Estimates, from a fitted model

For each compound: ML-estimated ionization energy [eV]; ML-estimated Debye θ [kelvin]; ML-estimated band gap [electron volts]
BaCaSeF 3.9 256 2.83
CaZn2Sb1.5As0.5 4.6 246 0.28
H5ZnC2SBrN6 (space group P21/c) 7.3 258 4.02
AuCON 6.7 132 3.36
As2SbYZn3 4.8 274 0.34
Hf5O15Pb2Sr3 5.7 422 4.13
LaNi3Br9 7.2 156 2.87
Cr2.04Se2.99S0.01 5.6 282 0.74
CN2Zn2 6.1 338 3.35
SnH5CI0.25Br2.75N2 6.1 161 2.36
Ga(BiS2)2 6.1 204 1.44
S0.99Se0.01 6.4 184 2.68
GeS0.94O0.06 5.6 269 1.65
Cs2I5Tl 5.9 90.4 2.08
C6Cs2LiN6Rh 8.3 210 6.35
B2Cl5Eu4N4P 4.5 254 2.48
Na3SrFe2As3 3.1 258 0.45
CH5P2SnCl3 (space group Pm-3m, No. 221) 6.8 192 3.27
CN7Ni9Se 5.5 446 1.41
CH6NZrCl3 7.4 250 3.76